formula; space group; theory; result
Fe3Tl2Mn6Mg2Ba4O22; Pmmm; ML-r²SCAN, quasi-harmonic to first order; r2SCAN-calculated average linear thermal expansivity at room temperature 11.6 ppm/K
KUTl2Sn2S6; R-3m; ML-r²SCAN, quasi-harmonic to first order; r2SCAN-calculated average linear thermal expansivity at room temperature 22.0 ppm/K
ZnCO3; R-3c; ML-r²SCAN+U; average linear thermal expansivity at room temperature 10.6 ppm/K
Al4PNb3O16; P2; ML-r²SCAN, quasi-harmonic to first order; r2SCAN-calculated average linear thermal expansivity at room temperature 5.5 ppm/K
ZnRb4SeS2; P-1; ML-r²SCAN, quasi-harmonic to first order; r2SCAN-calculated average linear thermal expansivity at room temperature 27.0 ppm/K
RhNi8Se8; I422; ML-r²SCAN, quasi-harmonic to first order; r2SCAN-calculated average linear thermal expansivity at room temperature 10.6 ppm/K
Al6MoO12; Pbcn; ML-r²SCAN, quasi-harmonic to first order; r2SCAN-calculated average linear thermal expansivity at room temperature 6.5 ppm/K
Si2Sb4As3Au3; Cm; ML-r²SCAN, quasi-harmonic to first order; r2SCAN-calculated average linear thermal expansivity at room temperature 9.5 ppm/K
Sn6Mo11W3; I4/mcm; ML-DFT (r2SCAN); average linear thermal expansivity at room temperature 7.6 ppm/K
Al2ZnGeN4; I-42m; ML-r²SCAN, quasi-harmonic to first order; r2SCAN-calculated average linear thermal expansivity at room temperature 3.7 ppm/K
Al2MnDy; Cmcm; ML-r²SCAN, quasi-harmonic to first order; r2SCAN-calculated average linear thermal expansivity at room temperature 12.8 ppm/K
GaCrVSc; F-43m; ML-r²SCAN, quasi-harmonic to first order; r2SCAN-calculated average linear thermal expansivity at room temperature 15.1 ppm/K
Os11FSi12; P3; ML-r²SCAN, quasi-harmonic to first order; r2SCAN-calculated average linear thermal expansivity at room temperature 4.1 ppm/K
PdGe3; Pnma; ML-DFT (r2SCAN); average linear thermal expansivity at room temperature 13.6 ppm/K
Bi3Se; P42/nbc; ML-DFT (r2SCAN); average linear thermal expansivity at room temperature 18.4 ppm/K
ZnF2; Fm-3m; ML-DFT (r2SCAN); average linear thermal expansivity at room temperature 15.8 ppm/K